Values estimated by a neural network (not simulated directly)

With ML-r²SCAN, we obtain for V/Ga site exchange in V5Ga2C3 (vanadium gallium carbide) (R-3m) (charge: 0) an energy cost of swapping two nearby atoms of 2.98 eV.